These calculated values have been blurred a little, so none is exact

Task: estimate the approximate DFT-HSE06 result for Hf on Al's site next to interstitial H in theta-Al2O3 in C2/m.
Answer: E_bind for (Hf_{Al}-H_{i})^1- from Hf_{Al}^0 + H_{i}^1- (isolated defects minus complex) 0.88 eV